Estimates for ideal, clean interfaces

Task: estimate the surrogate r2SCAN+rVV10 result for P-3m1 CaZn2P2(0001) on P3121 BaZnO2(10-10).
Answer: work of separation W_sep 1.1 J m-2

Q: What does surrogate r2SCAN+rVV10 give for rhombohedral Ni₃C (01-12) on a trigonal TiTe₂ (0001) substrate?
A: The work of separation W_sep is 1.77 J m-2.